# Surrogate-model predictions for known or invented materials (not simulated directly)

- Li6SrO4 (C2/c): ML-r2SCAN, quasi-harmonic to first order r2SCAN-calculated average linear thermal expansivity at T = 300 K 18.4 ppm/K
- LuGeO3 (P-31m): ML-HSE06 predicted band-gap energy 4.43 eV
- interface between CaSi and 3C-SiC (110): ML-r2SCAN with HSE06 band edges (remark: this method failed a lab check) barrier height ΦBn 0.54 eV
- Sn2OF7 (Cm, no. 8): ML-r2SCAN+U+rVV10 CBM effective mass 1.01 m_e
- Zn14InGa3O20 (P21/m, no. 11): ML-r2SCANh predicted band-gap energy 2.30 eV
- Hf2Te (P4/nmm, no. 129): ML-PBEsol + SOC bulk resistivity at room temperature 66 μΩ-cm
- TiAl3 (101)/SrSe (100) junction: ML-r2SCAN+rVV10 (remark: this method failed a lab check) work of separation per unit area 0.87 J m-2
- KGeSb (Pnma, no. 62): ML-r2SCAN bulk modulus B 12.0 GPa
- Ge2MgAuBr6 (I4/mmm): ML-r2SCAN+rVV10 predicted band-gap energy 1.04 eV
- Li3ReO5 (P3121): ML-r2SCAN total (electronic + ionic) dielectric constant 9.7
- R-3m Ca2PI(10-11) on P63/mmc Li3P(10-11), fit 2: ML-r2SCAN+rVV10 with HSE06 band edges valence band step from Li3P to Ca2PI -0.44 eV
- Sr2GaNbS6 (R-3m, no. 166): ML-r2SCAN effective mass of holes 0.78 m_e